monoclinic Rb₂Pb₃Cl₈ (C2/m, no. 12) by ML-r²SCAN+rVV10 → hole eff. mass 5.7 m_0
LaSnTe2S (Pbcn) by ML-HSE06 hybrid DFT → predicted energy gap 0.00 eV
orthorhombic Ba₅Cd₂Bi₆ (Pbam, no. 55) by ML-r2SCAN meta-GGA → heat of formation -0.94 eV atom⁻¹
NaHTiF6 (P-31c) by ML-r2SCAN meta-GGA → modulus of rigidity 13.2 GPa
Ir (110)/ML WS₂ by ML-r²SCAN+rVV10 with HSE06 band edges (remark: this method failed a lab check) → E_c − E_F at the interface 0.94 eV
RhNb3C4 (R-3m), (01-18) surface by an ML model of the study of adsorption in HSE06+D4 (starting from r²SCAN's structures) → adsorption energy ΔE_H calculated with HSE06+D4 -0.48 eV
magnesium in nickel at 750 K by ML-r2SCAN meta-GGA → intergranular segregation free energy -0.55 eV
tetragonal Cu₂ZnGeS₄ (I4̄, no. 82), Vac_{Zn} by ML-DD-RSH-CAM (remark: further charges may be stable) → (0/1-) charge transition level above the VBM 0.53 eV